Approximate values: calculated results with some random noise added.

Approximate r2SCAN (VASP, relaxed) predicts the change in electron Schottky barrier height for an amorphous Ti0.50(Si,Ge)0.50 contact to Si0.5Ge0.5 with Se substituted for Si at film site 37 (coordinated to 6 Ti and 1 Si, wide sample 9) to be -0.08 eV.
In the case of sample 5 of the contact of amorphous Ti0.50Si0.50 on silicon with Si replaced by B at plane 3, site 1 (4 Si neighbours), the change in electron Schottky barrier height from approximate HSE06 (Ansatz, unrelaxed, spin: True) is about 0.5 eV.
Going by approximate HSE06 (VASP, unrelaxed), the change in electron Schottky barrier height for the aluminum interstitial at site 2 (1 Mo and 5 Si neighbours) in an amorphous Mo0.33Si0.67 contact layer on silicon (sample 3) should be about -0.36 eV.
Note on Si-site Sb at the junction of amorphous Co0.50Si0.50 with Si (sample no. 2, layer 1, site no. 1, local environment: 1 Co, 3 Si): change in electron Schottky barrier height with approximate HSE06 + spin-orbit coupling is about -0.2 eV.
Approximate r2SCAN (VASP, relaxed) predicts the change in electron Schottky barrier height for sample 4 of the contact of amorphous Ti0.33Si0.67 on silicon with Si replaced by S at plane 1, site 1 (4 Si neighbours) to be -0.43 eV.
The change in electron Schottky barrier height obtained with approximate r2SCAN (VASP, unrelaxed, k points: 2) for P for Ge in plane 3 (site 1, with 4 Ge as neighbours) at a contact of amorphous Ti0.50Ge0.50 on Ge, sample 2 is -0.43 eV.
Within approximate r2SCAN (VASP, relaxed), the change in electron Schottky barrier height for the boron impurity replacing the silicon atom at site 1 (surrounded by 4 Si) in atomic layer 3 of sample 3 of an amorphous Ti0.62(Si,Ge)0.38 contact to Si0.5Ge0.5 comes to about 0.13 eV.
Q: What is the approximate r2SCAN (Ansatz, unrelaxed, spin orbit: False) change in electron Schottky barrier height for Si-site In at the junction of amorphous Ti0.50Si0.50 with Si (sample no. 11, layer 1, site no. 1, local environment: 3 Ti, 3 Si)? A: -0.03 eV.
In the case of Si-site B at the junction of amorphous Ti0.50Si0.50 with Si (sample no. 7, layer 1, site no. 3, local environment: 4 Ti, 2 Si), the change in electron Schottky barrier height from approximate HSE06 + spin-orbit coupling is 0.18 eV.
Going by approximate HSE06 + spin-orbit coupling, the change in electron Schottky barrier height for the carbon interstitial at site 3 (1 Ti and 3 Si neighbours) in an amorphous Ti0.50Si0.50 contact layer on silicon (sample 1) should be 0.09 eV.
For Ga for Si in plane 3 (site 1, with 1 Ge and 3 Si as neighbours) at a contact of amorphous Ti0.50(Si,Ge)0.50 on Si0.5Ge0.5, sample 13, we find the approximate HSE06 + spin-orbit coupling change in electron Schottky barrier height to be about 0.26 eV.
Q: What is the approximate r2SCAN (VASP, relaxed, force limit: 0.01) change in electron Schottky barrier height for sample 2 of the contact of amorphous Ti0.62Si0.38 on silicon with Si replaced by Sb at plane 3, site 2 (4 Si neighbours)? A: about -0.30 eV.
For the change in electron Schottky barrier height for wide sample 5 of the a-Ti0.50(Si,Ge)0.50-on-Si0.5Ge0.5 contact with Sn incorporated on Ge site 4 in plane 1 (coordination: 2 Ti, 2 Si), the approximate HSE06 + spin-orbit coupling value is 0.04 eV.
Within the approximate r2SCAN (VASP, relaxed) approximation, the change in electron Schottky barrier height for Se_Si at the a-Ti0.50(Si,Ge)0.50/Si0.5Ge0.5 interface (wide sample 4, layer 2, site 1, nearest neighbors: 2 Ge, 2 Si) takes the value about -0.09 eV.
Approximate r2SCAN (Ansatz, unrelaxed, k points: 2) | the phosphorus impurity replacing the silicon atom at site 1 (surrounded by 4 Si) in atomic layer 4 of sample 3 of an amorphous Ni0.50(Si,Ge)0.50 contact to Si0.5Ge0.5 | change in electron Schottky barrier height | about -0.6 eV
For Ga_Si in the film at the a-Ti0.50Si0.50/Si interface (sample 6, site 1, neighbors: 2 Ti, 4 Si), approximate r2SCAN (Ansatz, on VASP's structure, k points: 4) gives the change in electron Schottky barrier height as about 0.1 eV.
As for Ga for Si in plane 1 (site 1, with 3 Ti, 2 Ge and 1 Si as neighbours) at a contact of amorphous Ti0.62(Si,Ge)0.38 on Si0.5Ge0.5, sample 3, the change in electron Schottky barrier height with approximate r2SCAN (VASP, relaxed, k points: 4) comes out at about -0.12 eV.
The approximate HSE06 + spin-orbit coupling number for the change in electron Schottky barrier height of the carbon interstitial at site 3 (1 Ti and 4 Si neighbours) in an amorphous Ti0.50Si0.50 contact layer on silicon (sample 2) is 0.1 eV.
